Estimates for ideal, clean interfaces

Ni(100) [Fm-3m] deposited on BaTiO3(100) [P4mm] | surrogate r²SCAN+rVV10 (remark: this method failed a lab check: work of separation) | interface separation energy: 2.1 J m⁻²
Pm-3m YPd3(111) on Pnma Ni3B(010) | surrogate r²SCAN+rVV10 | interface separation energy: 3.76 J m⁻²
Ca(111)/Si-terminated Mo5Si3(110) (W5Si3 structure) stack | surrogate r²SCAN+rVV10 (remark: this method has passed no lab check, and failed one on pairs that react) | work of interfacial separation per unit area: 2.25 J m⁻²
TaB2(10-12) [P6/mmm] deposited on YbSi2(11-20) [P6/mmm] | surrogate r²SCAN+rVV10 | interface separation energy: 2.79 J m⁻²
PtSb(10-10) [P63/mmc] deposited on Cu3Ge(100) [Pmmn] | surrogate r²SCAN+rVV10 | interface separation energy: 1.39 J m⁻²
Pd4Se(110) [P-421c] deposited on IrGe(011) [Pnma] | surrogate r²SCAN+rVV10 | interface separation energy: 3.22 J m⁻²
Sn(110) [I41/amd] deposited on Mo2N(100) [I41/amd] | surrogate r²SCAN+rVV10 | interface separation energy: 2.24 J m⁻²
PtCoO2(11-20) [R-3m] deposited on Pt(110) [Fm-3m] | surrogate r²SCAN+rVV10 | interface separation energy: 2.74 J m⁻²
R-3m CdCl2(0001) on P63mc GaN(10-10) | surrogate r²SCAN+rVV10 | interface separation energy: 0.33 J m⁻²
Ti3AlC(110) [Pm-3m] deposited on Mg2Sn(110) [Fm-3m] | surrogate r²SCAN+rVV10 (remark: this method failed a lab check: work of separation) | interface separation energy: 2.34 J m⁻²
Ra(110) [Im-3m] deposited on Y3Ge5(010) [Fdd2] | surrogate r²SCAN+rVV10 | interface separation energy: 1.2 J m⁻²
Pb(100) [Fm-3m] deposited on Ta2Si(101) [I4/mcm] | surrogate r²SCAN+rVV10 | interface separation energy: 1.99 J m⁻²